ScAgPdZn (space group Pmn21) was studied in ML-DFT-r2SCAN, where its bulk modulus B0 equals 111 GPa.
Within ML-DFT-r2SCAN, TiNi4Zn5 (space group No. 123) is found to have a bulk modulus B0 of 153 GPa.